Surrogate-model predictions

crystal, method, remark, work of separation W_sep [J/m2]
SrZrO3(001) [Pnma] deposited on CaF2(111) [Fm-3m], ML-r2SCAN+rVV10, -, 1.14
Li3As(10-10) [P63/mmc] deposited on SrCl2(111) [Fm-3m], ML-r2SCAN+rVV10, -, 0.32
Pm-3m TbHg(100) on Pm-3m Cu3Au(110), ML-r2SCAN+rVV10, -, 3.26
TbMg(100) [Pm-3m] deposited on SrNb2O6(010) [P21/c], ML-r2SCAN+rVV10, this method failed a lab check: work of separation, 2.53
P-3m1 ZrS2(0001) on P21/c Ag2SiS3(10-1), ML-r2SCAN+rVV10, -, 0.21
TiW(100) [Fd-3m] [bcc (100)] deposited on Bi4O7(010) [P-1], ML-r2SCAN+rVV10, this method failed a lab check: work of separation, 3.19
TlF3(010) [Pnma] deposited on MgH2(100) [P42/mnm], ML-r2SCAN+rVV10, -, 2.32
Nb3B4(001) [Immm] deposited on Ni3N(10-11) [P6322], ML-r2SCAN+rVV10, -, 5.11
I4/m Hf5Te4(110) on Fm-3m CoSi2(111), ML-r2SCAN+rVV10, -, 1.47
Sn(110) [I41/amd] deposited on Sm2O2Te(101) [I4/mmm], ML-r2SCAN+rVV10, this method failed a lab check: work of separation, 0.76
ThSe(100) [Fm-3m] deposited on Ti5Al2C3(0001) [R-3m], ML-r2SCAN+rVV10, -, 2.27
interface between Ce(111) and ZrN(001), ML-r2SCAN+rVV10, "this method has passed no lab check, and failed one on pairs that react", 2.39
KPrO2(10-14) [R-3m] deposited on BaO2(001) [I4/mmm], ML-r2SCAN+rVV10, -, 0.98
SrSn2As2(0001) [R-3m] deposited on V6Si5(110) [Ibam], ML-r2SCAN+rVV10, -, 1.28
Sb2Te2Se(0001) [R-3m] deposited on GaSe(0001) [P-6m2], ML-r2SCAN+rVV10, -, 0.21
interface between Cu3Au(111) and TaSi2(0001), ML-r2SCAN+rVV10, "this method has passed no lab check, and failed one on pairs that react", 3.4
Fm-3m LiBr(100) on Fm-3m LiI(100), ML-r2SCAN+rVV10, -, 0.19
V3Sn(100) [Pm-3n] deposited on PdHg(101) [P4/mmm], ML-r2SCAN+rVV10, -, 2.49
Zr(0001) [P63/mmc] deposited on LaGaO3(100) [Pnma], ML-r2SCAN+rVV10, this method failed a lab check: work of separation, 3.2
Ti5Si3(10-11) [P63/mcm] deposited on CaAgAs(10-10) [P-62m], ML-r2SCAN+rVV10, this method failed a lab check: work of separation, 2.57
TiC(100) [Fm-3m] deposited on MgH2(110) [P42/mnm], ML-r2SCAN+rVV10, this method failed a lab check: work of separation, 1.32
ZnS(0001)A [P63mc] [4H polytype] deposited on Li3As(10-10) [P63/mmc], ML-r2SCAN+rVV10, -, 0.83
SrPd5(0001) [P6/mmm] deposited on BaCl2(001) [Pnma], ML-r2SCAN+rVV10, this method failed a lab check: work of separation, 0.77
TaNi2(112) [I4/mmm] deposited on PtS2(0001) [P-3m1], ML-r2SCAN+rVV10, this method failed a lab check: work of separation, 2.07
YB12(111) [Fm-3m] deposited on Ti2InN(0001) [P63/mmc], ML-r2SCAN+rVV10, -, 8.4
HfB2(11-20) [P6/mmm] deposited on TiO2(101) [P42/mnm], ML-r2SCAN+rVV10, this method failed a lab check: work of separation, 2.2
NbGe2(0001) [P6222] deposited on MoSe2(0001) [P63/mmc], ML-r2SCAN+rVV10, this method failed a lab check: work of separation, 0.71
Co(100) [Fm-3m] deposited on Cu2ZnSiS4(010) [Pmn21], ML-r2SCAN+rVV10, this method failed a lab check: work of separation, 1.39
interface between Pt(001) and NiGe(011), ML-r2SCAN+rVV10, "this method has passed no lab check, and failed one on pairs that react", 3.71
Nb3Sn(111) [Pm-3n] deposited on VRh3(100) [Pm-3m], ML-r2SCAN+rVV10, -, 4.49
NdMg2(111) [Fd-3m] deposited on LaH2(111) [Fm-3m], ML-r2SCAN+rVV10, -, 1.29
CuBSe2(110) [I-42d] deposited on BiTaO4(010) [Pnna], ML-r2SCAN+rVV10, -, 0.36